Neural-network predictions for real and hypothetical materials:

K4IrCuSn9 [Fmm2] by ML-r²SCAN+rVV10 -> hole effective mass mp* 0.78 m_e
Ge0.84375Si0.15625/Ge0.375Si0.625 heterojunction (substrate: Si0.59Ge0.41(001)) by ML-HSE06 + spin-orbit coupling (remark: this method failed a lab check) -> Ec(second layer) - Ec(first layer) -0.26 eV
single-layer WSe2/Mo(100) interface by ML-r²SCAN+rVV10 with HSE06 band edges (remark: this method failed a lab check) -> n-type Schottky barrier 0.67 eV
monolayer PdS2 on NiAl(110) by ML-r²SCAN+rVV10 -> ideal work of separation (unrelaxed) 1.73 J m-2
LaIrF7 [P21/c], F-on-La antisite defect by ML-DD-RSH-CAM (remark: further charges may be stable) -> (+/0) charge transition level above the VBM 1.84 eV
LaAl2O5 [Cmc21] by ML-r²SCAN+U -> incompressibility 115 GPa
Ga-Mg-O-N glass (cation ratio Ga:Mg = 79:21, N/(N+O) = 0.2) by ML-r²SCAN with HSE06's shift (remark: a learned potential made the glass; this method failed a lab check) -> predicted optical gap E_opt from Tauc extrapolation 3.05 eV
RuBiSe [P-1] by ML-r²SCAN+rVV10 -> shear modulus μ 62 GPa
Rb2CuSi4GeAs5 [Pmn21], at 300 K by ML-r²SCAN+rVV10 -> monoisotopic lattice thermal conductivity 1.17 W m-1 K-1
Nb2Be3Al(0001) slab [P63/mmc] by ML-RPBE -> ΔE_H (RPBE) -0.69 eV
Ac5Sb4F3 [P1] by ML-r²SCAN+rVV10 and HSE06 -> electronic part of the relative permittivity (εel) 9.4
AgAuF4(112) on top of YInO3(10-10) by ML-r²SCAN+rVV10 (remark: this method failed a lab check) -> work per unit area to separate the interface into two free surfaces 1.38 J m-2
FeTiSn(PO4)3 [R3c], calculated at 300 K by ML-r²SCAN+U -> monoisotopic lattice thermal conductivity 2.68 W m-1 K-1
Rb4CeNp3S8 [R-3m] by ML-hybrid DFT (HSE06) -> electronic part of the relative permittivity (εel) 4.87
NaLuMo2O8 [R-3m], Zr incorporated on the Lu sublattice by ML-hybrid DFT (HSE06) (remark: further charges may be stable) -> (+/0) charge transition level above the VBM 4.15 eV
Ho5SiAg3 [P-4m2] by ML-r²SCAN, quasi-harmonic to first order -> mean linear thermal expansion coefficient at 300 K from r2SCAN 12.0 ppm/°C
Sc4Ga3 [R-3] by ML-DFT (r2SCAN) -> plasma frequency 2.03 eV
MnNi8Al2 [C2/m] by ML-r²SCAN, quasi-harmonic to first order -> mean linear thermal expansion coefficient at 300 K from r2SCAN 11.2 ppm/°C
GaF3 [Pnma], (010) surface, from the bulk band edges by ML-DFT (r2SCAN) -> IP 11.58 eV
MgWN2 [P63/mmc] by ML-hybrid DFT (HSE06) -> electronic part of the relative permittivity (εel) 9.6
CuCd3O4(001) slab [C2/m], from the bulk band edges by ML-hybrid DFT (HSE06) -> IP 5.47 eV
Mn2SiC [R-3m] by ML-DFT (r2SCAN) -> predicted band gap Eg 0.00 eV
ZnCo2(AsO4)2 [P-1] by ML-hybrid DFT (HSE06) -> electronic part of the relative permittivity (εel) 3.31
K0.5Ag0.5Ta0.5Nb0.5O3/SrZrO3 heterojunction (substrate: CaZrO3(001)) by an ML model of a dielectric-dependent hybrid + spin-orbit coupling (remark: this method failed a lab check) -> Ec(second layer) - Ec(first layer) 2.14 eV
interface between crystalline SiMo and a-Al2O3 by ML-DFT (r2SCAN) (remark: a learned potential made the glass) -> work of separation W_sep without relaxation 1.28 J m-2
Sr on O-terminated diamond(001) by ML-DFT (r2SCAN) -> interfacial energy σ -4.73 J m-2
LaSc0.25Ga0.75O3/SrZrO3 heterojunction (substrate: PbTiO3(001)) by an ML model of a dielectric-dependent hybrid + spin-orbit coupling (remark: this method failed a lab check) -> Ec(second layer) - Ec(first layer) -1.00 eV
LaRu2(111) deposited on LaGaO3(110) by ML-r²SCAN+rVV10 with HSE06 band edges (remark: this method failed a lab check) -> n-type Schottky barrier 1.80 eV
NaTi3TaO9 [P-6c2], neutral Na-site vacancy, Na-rich by ML-DFT (r2SCAN) -> defect formation energy 5.04 eV
TaNbGa2Ni4O12 [Amm2], temperature: 300 by ML-DFT (r2SCAN) -> isotopically pure average lattice thermal conductivity at 300 K (r2SCAN, BTE) 7.7 W m-1 K-1
Ga–Te–Se glass (53 at.% Ga, 27 at.% Te and 20 at.% Se) by ML-r²SCAN+rVV10 (remark: a learned potential made the glass) -> formation energy -0.36 eV/atom
Sc6WO12 [R-3], H in an interstitial position by ML-DD-RSH-CAM (remark: further charges may be stable) -> (+/0) charge transition level above the VBM 4.38 eV